NaAgF4 (Cmc2_1, No. 36), (110) surface, from the bulk band edges by ML-DFT (r2SCAN) => ionization potential 8.82 eV
Ba2Bi2Se5 (Ima2) by ML-HSE06+D3 => heat of formation -1.22 eV per atom
Ge14H24AuKN2O6S2 (P-1, No. 2) by ML-r²SCAN+rVV10 => m_h* 4.7 mₑ
Hf3Zn12Pt5Au16 (P4/mmm, No. 123) by ML-DFT (r2SCAN) => electrical resistivity at 300 K 22.5 uOhm cm